Approximate values: calculated results with some random noise added.

This section concerns Ar migration by the interstitial mechanism in Al2O3 (R-3c, corundum, charge 0) (remark: The lowest form's or the saddle's largest moves, in the smaller cell and then in HSE06, add up to over 0.8 Å, so HSE06's value is less sure), whose migration barrier within the (0 0 1) plane in approximate HSE06 is 1.1 eV.
The migration barrier within the (0 0 1) plane obtained with approximate HSE06 for Ta diffusing interstitially in bulk 2H-WS2 (neutral charge state, unpaired electrons: 5) (remark: If the spin changes on the way, to 1 unpaired electrons, the barrier in r2SCAN could be as low as 1.19 eV; If the spin changes on the way, to 1 unpaired electrons, the barrier in HSE06 could be as low as 1.63 eV; If the spin changes on the way, to 3 unpaired electrons, the barrier in r2SCAN could be as low as 1.25 eV; If the spin changes on the way, to 3 unpaired electrons, the barrier in HSE06 could be as low as 1.65 eV) is 2.6 eV.
The table lists the approximate r2SCAN migration energy (E_m) for three-dimensional transport for Br diffusing interstitially in ZnTe (1+ charge state) (remark: The final single points moved r2SCAN's barrier by -0.15 eV, so it depends on the k-points, or on which electronic state a run finds) as 0.07 eV.
According to approximate r2SCAN, the migration barrier within the (0 0 1) plane for Mn migration by the interstitial mechanism in AlN (P63mc, wurtzite, charge +2, unpaired electrons: 5) equals 1.45 eV.
The migration energy (E_m) for three-dimensional transport that approximate r2SCAN assigns to As migration by the interstitial mechanism in ZnS (F-43m, zinc-blende, charge +1) is 0.8 eV.
What does approximate HSE06 give for the migration barrier within the (0 0 1) plane of Ni diffusing interstitially in rhombohedral LiTaO3 (2+ charge state, unpaired electrons: 2)? about 2.0 eV.
The migration energy (E_m) for three-dimensional transport that approximate r2SCAN assigns to the F–vacancy pair moving on the O sublattice in zircon-type HfSiO4 (3+ charge state) (remark: The guest and the vacancy have formal charges of one sign, so they may repel, and be kept together only by the definition; The r2SCAN search in 324 sites also met a path whose top is at only about 1.7 eV) is 2.58 eV.
Evaluating the migration energy (E_m) for three-dimensional transport for Cl diffusing interstitially in Ge (1+ charge state) with approximate HSE06 gives about 2.0 eV.
In the approximate r2SCAN description of P diffusing interstitially in rutile GeO2 (3+ charge state), the migration energy (E_m) for three-dimensional transport is 3.31 eV.
Modelling B diffusing interstitially in β-Si3N4 (1+ charge state) with approximate r2SCAN, one finds that the migration energy along [0 0 1] is 0.94 eV.
Here the migration energy (E_m) for three-dimensional transport for Hf diffusing interstitially in zinc-blende BN (2+ charge state) is given by approximate r2SCAN as 3.87 eV.
